Estimated by a model fitted to DFT

## monoclinic HfO2 in P21/c, complex of N substituting for O and a Be atom at an interstitial site
surrogate HSE06 results
energy gain upon N_O(+5) + Be_i(+2) → N_O–Be_i(+7): -1.53 eV